Estimates, from a fitted model

ML-estimated highest Γ-point phonon frequency [cm⁻¹]:
Al0.712Ga0.178B2 | 998
Ba6Cu3Ru2O18 | 731
CrCCl (C2/m, #12) | 1218
BaGd2O4 | 585
PrY3 | 143
HoO4P0.4V0.6 (I41/amd, #141) | 1002
HfZnSe3 | 243
FeH2SeO5 | 2274